Neural-network predictions.

Formula & Space group & Functional & Direct optical absorption coefficient α at λ = 589 nm [per μm] \\
\hline
trigonal KLiGaF$_{5}$ & P$\bar{3}$1m & ML-r2SCAN shifted to the HSE06 gap & 0.0 \\
monoclinic SrCrAs$_{2}$O$_{7}$ & P2$_{1}$/c & ML-r2SCAN+U shifted to the HSE06 gap & 0.0 \\
FrTlBaBr4 & I4mm & ML-r2SCAN shifted to the HSE06 gap + SOC & 0.0 \\
triclinic C$_{13}$H$_{21}$ClO$_{2}$ & P$\bar{1}$ & ML-r2SCAN+rVV10 shifted to the HSE06 gap & 0.0 \\
LaYIn3Bi3S12 & R-3 & ML-r2SCAN shifted to the HSE06 gap + SOC & 3.2 \\
SrNb2V2ZnN4O18 & P-1 & ML-r2SCAN+U shifted to the HSE06 gap & 0.0 \\
monoclinic Bi$_{2}$O$_{3}$Se$_{8}$ & C2/m & ML-r2SCAN+rVV10 shifted to the HSE06 gap & 15.2 \\
BaPo(YO3)2 & P3m1 & ML-r2SCAN shifted to the HSE06 gap & 0.0 \\
triclinic SbSnIrS$_{4}$ & P$\bar{1}$ & ML-r2SCAN shifted to the HSE06 gap & 16.3 \\
triclinic KSbSn$_{2}$Cl$_{8}$ & P$\bar{1}$ & ML-r2SCAN+U+rVV10 shifted to the HSE06 gap & 0.0 \\
TiOF & Pmmn & ML-r2SCAN+U+rVV10 shifted to the HSE06 gap & 0.1 \\
NaSbH2Cl8 & C2/m & ML-r2SCAN+rVV10 shifted to the HSE06 gap & 0.0 \\
NaZnF3 & Pnma & ML-r2SCAN shifted to the HSE06 gap & 0.0 \\
orthorhombic YCuSe$_{2}$ & Pnma & ML-r2SCAN shifted to the HSE06 gap + SOC & 0.5 \\
K6Rb2Sn3SbPb2 & R-3m & ML-r2SCAN+rVV10 shifted to the HSE06 gap & 38.1 \\
triclinic Rb$_{10}$Cd$_{3}$Sn$_{2}$H$_{30}$Os$_{5}$ & P$\bar{1}$ & ML-r2SCAN shifted to the HSE06 gap & 0.0 \\